Machine-learning estimates, not calculations

ML-HSE06 gives a complex of interstitial copper and interstitial iron in monoclinic HfO2 a binding energy with the Fermi level at mid-gap of 0.11 eV.